| formula | space group | functional | absorption of a small sphere in water (400 to 700 nm) [μm²/μm³] |
|---|---|---|---|
| Mg2ZnCrNi5Rh4 | R-3m | ML-r2SCAN | 13.6 |
| La2W2Zn3Al | Cm | ML-r2SCAN | 13.4 |
| Sr6PdAg5 | Cmmm | ML-r2SCAN | 31.5 |
| MoTiN2 | R-3m | ML-r2SCAN | 24.5 |